# Values estimated by a neural network for possibly hypothetical materials (not simulated directly)

crystal & space group & theory & conduction-band effective mass [m₀] \\
\hline
aluminum triazide (Al(N3)3) & No. 148 & ML-DFT-r2SCAN & 2.66 \\
TlKCd2Br4 & No. 10 & ML-r2SCAN+rVV10 & 0.37 \\
Cs4Rb2Na6Li3Br15 & No. 10 & ML-r2SCAN+rVV10 & 0.39 \\
Hg3ZnS4 & P-43m & ML-DFT-r2SCAN & 0.073 \\
TlH5V2O8 & No. 15 & ML-DFT-r2SCAN & 6.3 \\
Sr4HfMg2Ta4N12 & No. 2 & ML-DFT-r2SCAN & 0.73 \\
Ru9H17BrO3 & P-1 & ML-r2SCAN+rVV10 & 5.7 \\
Sr3MnTa2O9 & No. 164 & ML-r2SCAN+U & 0.89 \\
Cs16SrIr7Br14F32 & No. 2 & ML-r2SCAN+rVV10 & 32 \\
Ba5Mg2CuP5 & P-1 & ML-HSE06 with spin-orbit coupling where it matters, over all directions & 0.71 \\
K3Rb2Np5Ge5Se20 & P21 & ML-r2SCAN+rVV10 & 5.8 \\
Cu4HfO4 & No. 4 & ML-r2SCAN+rVV10 & 1.05 \\